Estimated by a model fitted to DFT

With surrogate r²SCAN+rVV10, we obtain for the LaRh(010) [Cmcm]/Y3Ge5(011) [Fdd2] interface a work of separation of 2.23 J/m².
Calculations on the LaPd3(100) [Pm-3m]/YPt3(110) [Pm-3m] interface with surrogate r²SCAN+rVV10 yield a work of separation of 3.73 J/m².
With surrogate r²SCAN+rVV10, we obtain for the Zr-terminated CaZrO3(010)–Ta(110) interface (remark: this method failed a lab check: a work of adhesion's change between two substrates) a work of separation of 2.26 J/m².
Calculations on Fm-3m La(111) on F-43m GaP(111)B with surrogate r²SCAN+rVV10 (remark: this method failed a lab check: work of separation) yield a work of separation of 2.73 J/m².
Calculations on the Mo(111) [Im-3m]/MoSi2(110) [I4/mmm] interface with surrogate r²SCAN+rVV10 yield a work of separation of 4.36 J/m².
With surrogate r²SCAN+rVV10, we obtain for the ZrS(001) [P4/nmm]/Cu6Sn5(001) [C2/c] interface a work of separation of 0.81 J/m².
Calculations on the Sc2C(0001) [P-3m1]/ErMg(111) [Pm-3m] interface with surrogate r²SCAN+rVV10 yield a work of separation of 2.15 J/m².
Calculations on the Ni2Ge(100) [Pnma]/ZrN(100) [Fm-3m] interface with surrogate r²SCAN+rVV10 yield a work of separation of 2.55 J/m².